Crystal & Space group & Theory & Hole effective mass m$_h$* [m0] \\
\hline
Na$_2$SnSi$_2$O$_7$ & No. 2 & ML-r2SCAN & 5.1 \\
Mg4Mo2O9 & P-3c1 & ML-r2SCAN & 7.0 \\
Ca$_7$C$_3$N$_6$Cl$_4$F$_4$ & No. 12 & ML-r2SCAN & 6.5 \\
HgBe$_5$I$_{12}$ & No. 23 & ML-r2SCAN+rVV10 & 3.8 \\